At the ML-r²SCAN level, TaV₃As₄O₂₀ [P-1] shows an effective hole mass of 8.6 m_e.

According to ML-r²SCAN, averaged at 300 K, over all directions, SrTi₂CoS₃O₃ [P-1] has a mean hole effective mass mh* of 1.97 m_e.

At the ML-r²SCAN level, AgTaMoO6 [P-31c] shows an effective hole mass of 1.07 m_e.

According to ML-r²SCAN+rVV10, C₂₄H₄₀MnN₂Si₂ [P-1] has an effective hole mass of 25.4 m_e.